Surrogate-model predictions

YIr₂(111) with a PrCd(111) overlayer | ML-r²SCAN+rVV10 | work of separation: 4.06 J/m²
Ibam SiSe2(110) on F-43m AlAs(110) | ML-r²SCAN+rVV10 | work of separation: 0.26 J/m²
NdPO₄(001) with a NbRu(110) overlayer | ML-r²SCAN+rVV10 (remark: this method failed a lab check: work of separation) | work of separation: 1.59 J/m²
Pm-3m TmMg(110) on I4/mcm Mo2B(001) | ML-r²SCAN+rVV10 | work of separation: 3.48 J/m²
NiAl(110) with a Ni₃C(011̄2) overlayer | ML-r²SCAN+rVV10 | work of separation: 3.97 J/m²
NdSe(100) with a NbB(001) overlayer | ML-r²SCAN+rVV10 | work of separation: 2.31 J/m²
SiC₂N₄(110) with a Ru₅Si₃(010) overlayer | ML-r²SCAN+rVV10 (remark: this method failed a lab check: work of separation) | work of separation: 0.95 J/m²
Zr(0001) coating on MgAl₂O₄(001) | ML-r²SCAN+rVV10 (remark: this method failed a lab check: a work of adhesion's change between two substrates) | work of separation: 1.39 J/m²
ErMg(100) with a BaMoO₃(100) overlayer | ML-r²SCAN+rVV10 | work of separation: 3.46 J/m²
Zr₃AlN(001) with a Ti₂AlN(0001) overlayer | ML-r²SCAN+rVV10 | work of separation: 3.74 J/m²
tetragonal BaTiO₃(210) with a CuAlTe₂(110) overlayer | ML-r²SCAN+rVV10 | work of separation: 1.14 J/m²
YTaO₄(001) with a Po(100) overlayer | ML-r²SCAN+rVV10 (remark: this method failed a lab check: work of separation) | work of separation: 0.44 J/m²